Surrogate-model predictions for materials that may not exist (not first-principles results).

crystal  space group  case  theory  remark  charge-state transition level (+/0) referenced to the VBM [eV]
dimagnesium silicate  I4̄2d, no. 122  Mg interstitial (Mgᵢ)  ML-DFT-HSE06  further charges may be stable  5.87
NdOI  P4/nmm  I vacancy  ML-DD-RSH-CAM  further charges may be stable; 4f levels left out  4.18
Ga₁₆Sr₈S₃₁  P1, no. 1  missing Sr atom (V(Sr))  ML-DFT-HSE06  further charges may be stable  0.46
TiRa₂Si₂O₈  P4bm, no. 100  missing O atom (V(O))  ML-DD-RSH-CAM  further charges may be stable  6.28
SrVO₅SeF  Pbca, no. 61  interstitial Li (Liᵢ)  ML-DFT-HSE06  further charges may be stable  2.91
Cu₃Ga₃Zn₄V₂SiSe₁₃  P2₁, no. 4  missing Si atom (Va(Si))  ML-DFT-HSE06  further charges may be stable  0.22
aluminium nitride  P6₃mc, no. 186  C at the N position (C(N))  ML-DFT-HSE06  further charges may be stable  0.77
SnTiCa₂Si₂O₁₀  P1̄, no. 2  Cr at the Sn position (Cr(Sn))  ML-DFT-HSE06  further charges may be stable  1.39
FrDyS2  R-3m  Fr vacancy  ML-r2SCAN+rVV10 with HSE06 band edges  further charges may be stable; 4f levels left out  0.25
Hg₃Cu₂Cd₃Ba₂O₁₀  Pna2₁, no. 33  Cd interstitial (Cdᵢ)  ML-DFT-HSE06  further charges may be stable  1.90
Cd₂GeSiP₄  I4̄, no. 82  As at the Si position (As(Si))  ML-r2SCAN with HSE06 band edges  further charges may be stable  1.42
strontium cerium oxide  Pm3̄m, no. 221  Ce interstitial (Ceᵢ)  ML-r2SCAN with HSE06 band edges  further charges may be stable  3.60